These calculated values have been blurred a little, so none is exact

- monoclinic ZrO<sub>2</sub> (space group P2<sub>1</sub>/c, #14), Ti-for-Zr substitution next to a F-for-O substitution: approximate HSE06 transition level above valence band (0/-1) 4.65 eV
- wurtzite AlN (space group P6<sub>3</sub>mc, #186), Y-for-Al substitution next to a Hf-for-Al substitution: approximate HSE06 binding energy (positive if they attract) (Hf_Al(-1) + Y_Al(0) → Hf_Al–Y_Al(-1)) 1.11 eV
- alpha-quartz SiO2 (space group P3221), Hf on Si's site next to interstitial Li: approximate HSE06 (remark: the host may rearrange around Hf_Si–Li_i(-1)) transition level above valence band (+1/-1) 6 eV
- monoclinic HfO2 (space group P21/c), Ca on Hf's site next to Nb on Hf's site: approximate HSE06 transition level above valence band (-1/-2) 4.18 eV
- zircon (ZrSiO<sub>4</sub>), P-for-Si substitution next to a N-for-O substitution: approximate HSE06 (remark: N_O–P_Si(+5) may not be converged; the host may rearrange around N_O–P_Si(+3); the host may rearrange around N_O–P_Si(+5)) transition level above valence band (+5/+3) 0.8 eV
- MgO (space group Fm-3m), Na on Mg's site next to interstitial H: approximate HSE06 binding energy (positive if they attract) (Na_Mg(-1) + H_i(-1) → Na_Mg–H_i(-2)) -0.1 eV
- beta-Ga<sub>2</sub>O<sub>3</sub>, Ga vacancy next to a Be-for-Ga substitution: approximate HSE06 (remark: Be_Ga–v_Ga can rearrange into a lower defect; v_Ga can rearrange into a lower defect) binding energy (positive if they attract) (Be_Ga(-1) + v_Ga(-1) → Be_Ga–v_Ga(-2)) -0.08 eV
- wurtzite GaN (space group P63mc), C on Ga's site next to O on N's site: approximate HSE06 transition level below conduction band (+2/+1) 0.37 eV
- InGaAs<sub>2</sub> (space group P-4m2, #115), Cu<sub>i</sub> diffusion, ordered zinc-blende, 1+ charge state: approximate HSE06 (remark: The lowest form's or the saddle's largest moves, in the smaller cell and then in HSE06, add up to over 0.8 Å, so HSE06's value is less sure) migration barrier (within the (0 0 1) plane) 0.89 eV
- BeO (space group P6<sub>3</sub>mc, #186), vacancy-mediated N diffusion on the O sublattice, wurtzite, 1+ charge state: approximate HSE06 migration barrier (within the (0 0 1) plane) 2.35 eV
- rutile TiO2 (space group P42/mnm), Al on Ti's site next to Mg on Ti's site: approximate HSE06 (remark: sensitive to the host's soft mode) binding energy (positive if they attract) (between neutral defects) 0.6 eV
- 3C-GaP, Ga vacancy next to a Te-for-P substitution: approximate HSE06 (remark: v_Ga can rearrange into a lower defect) binding energy (positive if they attract) (Te_P(+1) + v_Ga(-2) → Te_P–v_Ga(-1)) 1.56 eV
- rhombohedral LaAlO<sub>3</sub>, Al vacancy next to a Ca-for-La substitution: approximate HSE06 (remark: the host may rearrange around Ca_La–v_Al(0)) transition level above valence band (0/-4) 1.54 eV
- ZB GaAs, Zn-for-Ga substitution next to a Si-for-As substitution: approximate HSE06 transition level above valence band (-1/-2) 0.68 eV
- C (space group Fd-3m), Al migration by the interstitial mechanism, diamond-cubic, charge +3: approximate HSE06 migration barrier (in all three dimensions) 2.35 eV
- HfZrO<sub>4</sub> (space group Pc, #7), Ta-for-Hf substitution next to a N-for-O substitution, ordered alloy: approximate HSE06 transition level above valence band (-1/-2) 5.49 eV
- cassiterite (SnO<sub>2</sub>), Sb-for-Sn substitution next to an Al-for-Sn substitution: approximate HSE06 binding energy (positive if they attract) (Al_Sn(0) + Sb_Sn(+1) → Al_Sn–Sb_Sn(+1)) -0.24 eV
- InGaZnO<sub>4</sub> (space group P2/m, #10), N-for-O substitution next to a F-for-O substitution, ordered alloy: approximate HSE06 (remark: the host may rearrange around N_O(+2)) binding energy (positive if they attract) (F_O(+1) + N_O(+2) → F_O–N_O(+3)) -0.87 eV
- Si2N2O (space group Cmc21), B on Si's site next to O on N's site: approximate HSE06 transition level above valence band (0/-2) 5.37 eV
- zinc-blende ZnSe (space group F-43m, #216), N-for-Se substitution next to a N-for-Se substitution: approximate HSE06 binding energy (positive if they attract) (Fermi level at mid-gap) -0.11 eV
- Pt (space group Fm-3m, #225), vacancy-mediated Mg diffusion on the Pt sublattice, fcc: approximate r²SCAN migration barrier (in all three dimensions) 1.34 eV
- InP (space group F-43m, #216), Sb<sub>i</sub> diffusion, zinc-blende, 3+ charge state: approximate r²SCAN migration barrier (in all three dimensions) 0.76 eV
- 4H-SiC, Be-for-Si substitution next to a Be-for-Si substitution: approximate HSE06 (remark: Be_Si–Be_Si can rearrange into a lower defect) transition level above valence band (-2/-3) 1.5 eV
- CdTe (space group F-43m), Mg migration by the vacancy mechanism, zinc-blende, on Cd's site, paired with a vacancy of Cd, charge -2: approximate r²SCAN migration barrier (in all three dimensions) 1.1 eV